Machine-learning estimates, not calculations

{"formula": "KErTe2(0001)/MgAl2Se4(0001)", "xc": "ML-predicted r2SCAN+rVV10", "separation work [J/m2]": 0.17}
{"formula": "Nb3Pt(110)/YPd3(110)", "xc": "ML-predicted r2SCAN+rVV10", "separation work [J/m2]": 4.26}
{"formula": "YbHg(110)/B(11-20)", "xc": "ML-predicted r2SCAN+rVV10", "remark": "this method failed a lab check: work of separation", "separation work [J/m2]": 2.98}
{"formula": "NiS(11-20)/CoAl(110)", "xc": "ML-predicted r2SCAN+rVV10", "separation work [J/m2]": 2.31}
{"formula": "Pm-3m NdCd(100) on Pm-3m LuMg(110)", "xc": "ML-predicted r2SCAN+rVV10", "separation work [J/m2]": 2.01}
{"formula": "ZrMo2(111)/NbB2(0001)", "xc": "ML-predicted r2SCAN+rVV10", "separation work [J/m2]": 6.78}
{"formula": "GaAs(111)A/CaI2(0001)", "xc": "ML-predicted r2SCAN+rVV10", "separation work [J/m2]": 0.22}
{"formula": "LuPd(110)/CuAlTe2(110)", "xc": "ML-predicted r2SCAN+rVV10", "remark": "this method failed a lab check: work of separation", "separation work [J/m2]": 1.61}
{"formula": "V3Si(111)/LaNbO4(010)", "xc": "ML-predicted r2SCAN+rVV10", "remark": "this method failed a lab check: work of separation", "separation work [J/m2]": 1.68}
{"formula": "Pca21 HfO2(100) on R-3m MgCN2(01-12)", "xc": "ML-predicted r2SCAN+rVV10", "separation work [J/m2]": 1.12}
{"formula": "BaTe2(112)/Cs2P3(001)", "xc": "ML-predicted r2SCAN+rVV10", "separation work [J/m2]": 0.29}
{"formula": "C2/m Al2O3(100) on Pnma SrSnO3(010)", "xc": "ML-predicted r2SCAN+rVV10", "separation work [J/m2]": 2.19}